crystal & functional & remark & result \\
\hline
In0.5625Al0.4375As/In0.5Al0.5As0.625Sb0.375 on InP(001) & ML-HSE06+SOC & this method failed a lab check & band offset CBM(In$_{0.5}$Al$_{0.5}$As$_{0.625}$Sb$_{0.375}$) − CBM(In$_{0.5625}$Al$_{0.4375}$As) 0.3 eV \\
In$_{0.25}$Al$_{0.375}$Ga$_{0.375}$Sb/In$_{0.9375}$Al$_{0.0625}$As$_{0.75}$Sb$_{0.25}$ interface, strained to InAs (001) & ML-HSE06+SOC & this method failed a lab check & band offset CBM(In$_{0.9375}$Al$_{0.0625}$As$_{0.75}$Sb$_{0.25}$) − CBM(In$_{0.25}$Al$_{0.375}$Ga$_{0.375}$Sb) -1.1 eV \\
In0.125Al0.875As0.0625Sb0.9375/AlAs0.0625Sb0.9375 on In0.6Ga0.4As(001) & ML-HSE06+SOC & this method failed a lab check & band offset CBM(AlAs$_{0.0625}$Sb$_{0.9375}$) − CBM(In$_{0.125}$Al$_{0.875}$As$_{0.0625}$Sb$_{0.9375}$) 0.0 eV \\
MgS$_{1-x}$Se$_x$ (x = 0.125)/GaP$_{1-x}$Sb$_x$ (x = 0.5) interface, strained to AlP (001) & ML-HSE06+SOC & this method failed a lab check & band offset CBM(GaP$_{0.5}$Sb$_{0.5}$) − CBM(MgS$_{0.875}$Se$_{0.125}$) -0.3 eV \\
In$_{0.375}$Al$_{0.625}$P$_{0.5}$Sb$_{0.5}$/GaAs$_{1-x}$Sb$_x$ (x = 0.875) interface, strained to GaSb (110) & ML-HSE06+SOC & this method failed a lab check & band offset CBM(GaAs$_{0.125}$Sb$_{0.875}$) − CBM(In$_{0.375}$Al$_{0.625}$P$_{0.5}$Sb$_{0.5}$) -0.3 eV \\
AlAs0.8125P0.1875/In0.6875Ga0.3125As0.25P0.75 on GaSb(001) & ML-HSE06+SOC & this method failed a lab check & band offset CBM(In$_{0.6875}$Ga$_{0.3125}$As$_{0.25}$P$_{0.75}$) − CBM(AlAs$_{0.8125}$P$_{0.1875}$) -0.3 eV \\
Al$_x$Ga$_{1-x}$Sb (x = 0.6875)/In$_x$Ga$_{1-x}$Sb (x = 0.0625) interface, strained to GaSb (110) & ML-HSE06+SOC & this method failed a lab check & band offset CBM(In$_{0.0625}$Ga$_{0.9375}$Sb) − CBM(Al$_{0.6875}$Ga$_{0.3125}$Sb) -0.5 eV \\
Zn$_x$Cd$_{1-x}$Te (x = 0.0625)/Cd$_x$Mg$_{1-x}$Te (x = 0.4375) interface, strained to CdTe (001) & ML-HSE06+SOC & this method failed a lab check & band offset CBM(Cd$_{0.4375}$Mg$_{0.5625}$Te) − CBM(Zn$_{0.0625}$Cd$_{0.9375}$Te) 0.5 eV \\
AlSb/Al0.125Ga0.875As0.125P0.875 on Al0.25Ga0.75Sb(110) & ML-HSE06+SOC & this method failed a lab check & band offset CBM(Al$_{0.125}$Ga$_{0.875}$As$_{0.125}$P$_{0.875}$) − CBM(AlSb) -1.1 eV \\
In$_x$Ga$_{1-x}$As (x = 0.8125)/In$_x$Al$_{1-x}$Sb (x = 0.0625) interface, strained to AlAs$_{0.125}$Sb$_{0.875}$ (001) & ML-HSE06+SOC & this method failed a lab check & band offset CBM(In$_{0.0625}$Al$_{0.9375}$Sb) − CBM(In$_{0.8125}$Ga$_{0.1875}$As) 1.4 eV \\
In$_x$Ga$_{1-x}$As (x = 0.875)/InAs$_{1-x}$Sb$_x$ (x = 0.25) interface, strained to In$_{0.625}$Al$_{0.375}$As (001) & ML-HSE06+SOC & this method failed a lab check & band offset CBM(InAs$_{0.75}$Sb$_{0.25}$) − CBM(In$_{0.875}$Ga$_{0.125}$As) 0.1 eV \\
In0.5Ga0.5As0.5625P0.4375/In0.3125Al0.6875As0.625P0.375 on GaAs(001) & ML-HSE06+SOC & this method failed a lab check & band offset CBM(In$_{0.3125}$Al$_{0.6875}$As$_{0.625}$P$_{0.375}$) − CBM(In$_{0.5}$Ga$_{0.5}$As$_{0.5625}$P$_{0.4375}$) 0.3 eV \\
In0.4375Al0.3125Ga0.25P/InP on InP(110) & ML-HSE06+SOC & this method failed a lab check & band offset CBM(InP) − CBM(In$_{0.4375}$Al$_{0.3125}$Ga$_{0.25}$P) -0.2 eV \\
Si$_{1-x}$Ge$_x$ (x = 0.75)/Ge$_{1-x}$Sn$_x$ (x = 0.0625) interface, strained to Si$_{0.3125}$Ge$_{0.6875}$ (001) & ML-HSE06+SOC & this method failed a lab check & band offset CBM(Ge$_{0.9375}$Sn$_{0.0625}$) − CBM(Si$_{0.25}$Ge$_{0.75}$) 0.0 eV \\
In$_x$Ga$_{1-x}$As (x = 0.1875)/Al$_x$Ga$_{1-x}$As (x = 0.5625) interface, strained to In$_{0.27}$Ga$_{0.73}$As (001) & ML-HSE06+SOC & this method failed a lab check & band offset CBM(Al$_{0.5625}$Ga$_{0.4375}$As) − CBM(In$_{0.1875}$Ga$_{0.8125}$As) 0.6 eV \\
GaAs$_{1-x}$Sb$_x$ (x = 0.3125)/In$_x$Ga$_{1-x}$As (x = 0.625) interface, strained to In$_{0.625}$Al$_{0.375}$P (001) & ML-HSE06+SOC & this method failed a lab check & band offset CBM(In$_{0.625}$Ga$_{0.375}$As) − CBM(GaAs$_{0.6875}$Sb$_{0.3125}$) -0.5 eV \\
ZnTe/In0.5Al0.5As0.75P0.25 on InP(001) & ML-HSE06+SOC & this method failed a lab check & band offset CBM(In$_{0.5}$Al$_{0.5}$As$_{0.75}$P$_{0.25}$) − CBM(ZnTe) -0.8 eV \\
In$_x$Al$_{1-x}$As (x = 0.5)/Hg$_{0.3125}$Zn$_{0.6875}$S$_{0.5}$Se$_{0.5}$ interface, strained to InP (001) & ML-HSE06+SOC & this method failed a lab check & band offset CBM(Hg$_{0.3125}$Zn$_{0.6875}$S$_{0.5}$Se$_{0.5}$) − CBM(In$_{0.5}$Al$_{0.5}$As) -0.5 eV \\
In$_{0.5625}$Al$_{0.0625}$Ga$_{0.375}$As/CdTe interface, strained to In$_{0.5625}$Al$_{0.4375}$Sb (001) & ML-HSE06+SOC & this method failed a lab check & band offset CBM(CdTe) − CBM(In$_{0.5625}$Al$_{0.0625}$Ga$_{0.375}$As) 1.1 eV \\
Zn$_{0.875}$Cd$_{0.125}$Se$_{0.6875}$Te$_{0.3125}$/In$_{0.625}$Al$_{0.375}$As$_{0.5625}$P$_{0.4375}$ interface, strained to InP (110) & ML-HSE06+SOC & this method failed a lab check & band offset CBM(In$_{0.625}$Al$_{0.375}$As$_{0.5625}$P$_{0.4375}$) − CBM(Zn$_{0.875}$Cd$_{0.125}$Se$_{0.6875}$Te$_{0.3125}$) 0.0 eV \\
GaN/Mg$_x$Zn$_{1-x}$O (x = 0.375) interface, strained to Mg$_{0.375}$Zn$_{0.625}$O (10$\bar{1}$0) & ML-HSE06+SOC & this method failed a lab check & band offset CBM(Mg$_{0.375}$Zn$_{0.625}$O) − CBM(GaN) 0.2 eV \\
In$_{0.5625}$Al$_{0.4375}$As$_{0.375}$Sb$_{0.625}$/In$_x$Al$_{1-x}$As (x = 0.5625) interface, strained to InP$_{0.5}$Sb$_{0.5}$ (001) & ML-HSE06+SOC & this method failed a lab check & band offset CBM(In$_{0.5625}$Al$_{0.4375}$As) − CBM(In$_{0.5625}$Al$_{0.4375}$As$_{0.375}$Sb$_{0.625}$) -0.3 eV \\
MgSe$_{1-x}$Te$_x$ (x = 0.1875)/Al$_x$Ga$_{1-x}$Sb (x = 0.1875) interface, strained to ZnTe (110) & ML-HSE06+SOC & this method failed a lab check & band offset CBM(Al$_{0.1875}$Ga$_{0.8125}$Sb) − CBM(MgSe$_{0.8125}$Te$_{0.1875}$) 0.0 eV \\
AlAs/Si$_{1-x}$Ge$_x$ (x = 0.84375) interface, strained to Si$_{0.25}$Ge$_{0.75}$ (001) & ML-HSE06+SOC & this method failed a lab check & band offset CBM(Si$_{0.15625}$Ge$_{0.84375}$) − CBM(AlAs) 0.1 eV \\
In$_x$Ga$_{1-x}$P (x = 0.1875)/In$_x$Ga$_{1-x}$P (x = 0.125) interface, strained to GaP (001) & ML-HSE06+SOC & this method failed a lab check & band offset CBM(In$_{0.125}$Ga$_{0.875}$P) − CBM(In$_{0.1875}$Ga$_{0.8125}$P) 0.0 eV \\
InP/In$_x$Al$_{1-x}$As (x = 0.75) interface, strained to InAs$_{0.75}$P$_{0.25}$ (001) & ML-HSE06+SOC & this method failed a lab check & band offset CBM(In$_{0.75}$Al$_{0.25}$As) − CBM(InP) -0.1 eV \\
In$_{0.125}$Al$_{0.8125}$Ga$_{0.0625}$As$_{0.875}$Sb$_{0.125}$/In$_{0.4375}$Al$_{0.5625}$P$_{0.625}$Sb$_{0.375}$ interface, strained to MgS$_{0.5}$Se$_{0.5}$ (110) & ML-HSE06+SOC & this method failed a lab check & band offset CBM(In$_{0.4375}$Al$_{0.5625}$P$_{0.625}$Sb$_{0.375}$) − CBM(In$_{0.125}$Al$_{0.8125}$Ga$_{0.0625}$As$_{0.875}$Sb$_{0.125}$) -0.1 eV \\
Al$_{0.875}$Ga$_{0.125}$As$_{0.9375}$Sb$_{0.0625}$/In$_{0.375}$Al$_{0.125}$Ga$_{0.5}$As interface, strained to InP (001) & ML-HSE06+SOC & this method failed a lab check & band offset CBM(In$_{0.375}$Al$_{0.125}$Ga$_{0.5}$As) − CBM(Al$_{0.875}$Ga$_{0.125}$As$_{0.9375}$Sb$_{0.0625}$) -0.5 eV \\
AlAs$_{1-x}$Sb$_x$ (x = 0.875)/GaAs$_{1-x}$Sb$_x$ (x = 0.875) interface, strained to InP (001) & ML-HSE06+SOC & this method failed a lab check & band offset CBM(GaAs$_{0.125}$Sb$_{0.875}$) − CBM(AlAs$_{0.125}$Sb$_{0.875}$) -0.1 eV \\
GaAs0.3125Sb0.6875/In0.5625Al0.0625Ga0.375As0.5625P0.4375 on InP(001) & ML-HSE06+SOC & this method failed a lab check & band offset CBM(In$_{0.5625}$Al$_{0.0625}$Ga$_{0.375}$As$_{0.5625}$P$_{0.4375}$) − CBM(GaAs$_{0.3125}$Sb$_{0.6875}$) -0.3 eV \\
AlSb/CdS0.875Te0.125 on Al0.0625Ga0.9375Sb(001) & ML-HSE06+SOC & this method failed a lab check & band offset CBM(CdS$_{0.875}$Te$_{0.125}$) − CBM(AlSb) -1.2 eV \\
ZnS0.6875Te0.3125/Cd0.8125Mg0.1875S0.8125Te0.1875 on GaAs(110) & ML-HSE06+SOC & this method failed a lab check & band offset CBM(Cd$_{0.8125}$Mg$_{0.1875}$S$_{0.8125}$Te$_{0.1875}$) − CBM(ZnS$_{0.6875}$Te$_{0.3125}$) -0.5 eV \\